Properties predicted by machine learning (not calculations):

When Mo in Ni at 650 K is calculated with ML-r²SCAN, the free energy of segregation to grain boundaries is -0.3 eV.
We ran ML-r2SCAN+rVV10 on Si8H12Cl2O5 [P-1] and found that its electron effective mass is 3 m_e.
When monoclinic C$_{2}$H$_{12}$Br$_{4}$ZrN$_{2}$O [P2$_{1}$/m] is calculated with ML-r2SCAN+rVV10, the electron effective mass is 12 m_e.
We ran ML-r2SCAN and r2SCAN+rVV10 on rhombohedral Ag$_{12}$Te$_{3}$P$_{4}$SeO$_{12}$ [R3m] and found that its static dielectric constant is 11.
When a neutral Mg vacancy in RbMgTiF6 [Imma] (Mg-rich) is calculated with ML-r²SCAN, the formation energy is 5.1 eV.
When Fm-3m PtIn2(110) on Cccm SrGa2Te4(010) is calculated with ML-r2SCAN+rVV10 with HSE06 band edges (remark: this method failed a lab check), the electron barrier is 0.1 eV.
When the (101) surface plane of orthorhombic BaCu$_{2}$Ga$_{2}$ [Fddd] is calculated with ML-r²SCAN, the work function is 3.1 eV.
We ran ML-r²SCAN on Pt5GaSn [P4/mmm] and found that its plasma frequency is 4.5 eV.
When tetragonal diboron trisulfide [I4$_{1}$/amd] is calculated with ML-r²SCAN, the mean lattice thermal conductivity with one isotope of each element at 300 K by the Boltzmann equation in r2SCAN is 18 W/(m K).
We ran ML-r²SCAN on monoclinic Tm$_{2}$OSe$_{2}$ [P2$_{1}$/c] (T = 300 K) and found that its isotopically pure lattice thermal conductivity is 2.8 W/(m K).
When the (210) surface of Mg3MnTe4 [P-43m] (from the bulk band edges) is calculated with ML-r²SCAN, the ionization potential is 6.3 eV.
When Ga on Ge's site in Mg2Ge [Fm-3m] is calculated with ML-HSE06 (remark: further charges may be stable), the transition level above valence band (0/-1) is 0.0 eV.
We ran ML-HSE06+SOC on InP/In0.125Al0.875As0.375Sb0.625 on InP(001) (remark: this method failed a lab check) and found that its hole barrier from the first layer into the second is -0.7 eV.
When SrIn2As [Amm2] is calculated with ML-r2SCAN+rVV10, the plasma frequency is 4.1 eV.
We ran ML-r²SCAN on triclinic Hg$_{3}$OCl$_{2}$ [P$\bar{1}$] (temperature: 300) and found that its mean lattice thermal conductivity with one isotope of each element at 300 K by the Boltzmann equation in r2SCAN is 0.6 W/(m K).
We ran ML-r2SCANh on orthorhombic Sr$_{3}$V$_{2}$CO$_{10}$ [Fmmm] and found that its predicted band gap is 4.1 eV.
When a dilute Rh solute in bcc calcium is calculated with ML-r²SCAN, the heat of solution from its element is -0.3 eV.
When a-SiBON (29.5 at.% Si, 7.4 at.% B, 49.2 at.% O and 13.9 at.% N) is calculated with ML-r2SCAN+rVV10 (remark: a learned potential made the glass), the formation energy is -2.4 eV/atom.
When Ca9Y2Al14Si9Sn2 [Pmmm] is calculated with ML-r²SCAN, the plasma frequency is 3.1 eV.
When Ga2Te2Se [Pm] is calculated with ML-r2SCAN+rVV10, the formation energy is -0.5 eV/atom.
When hexagonal Y$_{2}$In$_{4}$Sn$_{3}$O$_{15}$ [P6$_{3}$/mmc] is calculated with ML-r2SCAN+rVV10, the formation energy is -2.3 eV/atom.
We ran ML-HSE06 on the N$_{i}$ defect in monoclinic Ga$_{3}$LaN$_{4}$ [Cm] (remark: further charges may be stable) and found that its transition level above valence band (+1/0) is 1.2 eV.
When the (102) surface plane of rutile-type cobalt difluoride (from the bulk band edges) is calculated with ML-r²SCAN, the ionization potential is 7.0 eV.
When monoclinic Ba$_{4}$Mg$_{3}$Al$_{10}$Ga$_{2}$Sn$_{3}$ [Cm] is calculated with ML-GGA-PBEsol, the shear modulus is 31 GPa.